Machine-learning estimates, not calculations

1. Al2O3, interstitially diffusing Bi with charge +1, corundum: ML-predicted HSE06 kinetic barrier to long-range diffusion 1.68 eV
2. TiN, K_N–V_N pair, rock-salt: ML-estimated r2SCAN energy barrier for diffusion (excluding formation) 3.44 eV
3. Sc2O3 (space group Ia-3), fluorine migration by the interstitial mechanism, bixbyite, charge +1: estimated r2SCAN migration barrier 2.16 eV
4. CdTe (space group F-43m), diffusing Au interstitials with charge +1, zinc-blende: ML-predicted r2SCAN kinetic barrier to long-range diffusion 0.48 eV